## ordered Na0.5Li1.5LaYSe4 (P1)
ML-r²SCAN results
valence-band hole effective mass: 1.02 m₀

## Sc4ON3 (P4/mmm), (100) facet
ML-r²SCAN+rVV10 results
surface energy γ: 1.66 J m-2